Output of a DFT surrogate for possibly hypothetical materials

With ML-r2SCAN meta-GGA, we obtain for AcZrIn2Si3Rh (space group #107) a plasma frequency of 3.41 eV.
Calculations on Sc2NiPd16 (space group R3m) with ML-r2SCAN meta-GGA yield a plasma frequency of 3.37 eV.
Calculations on BaPd2Zn2 intermetallic (space group #139) with ML-r2SCAN meta-GGA yield a plasma frequency of 4.35 eV.
With ML-r2SCAN meta-GGA, we obtain for Ba2GaSn intermetallic (space group #11) a plasma frequency of 1.68 eV.
Calculations on TiGeAs (space group P4/nmm) with ML-r2SCAN meta-GGA yield a plasma frequency of 4.60 eV.
With ML-r2SCAN meta-GGA, we obtain for cobalt silicide (Co3Si) (space group #225) a plasma frequency of 6.67 eV.
Calculations on La4NiCu3 (space group Pm) with ML-r2SCAN meta-GGA yield a plasma frequency of 2.75 eV.
Calculations on Sc6Sn2Fe intermetallic (space group #225) with ML-r2SCAN meta-GGA yield a plasma frequency of 1.73 eV.